Meanwhile, the ML-estimated thermal conductivity of CaCeAsO is 3.25 W/mK.
Meanwhile, the ML-estimated thermal conductivity of Ta2ZnS6 is 2.81 W/mK.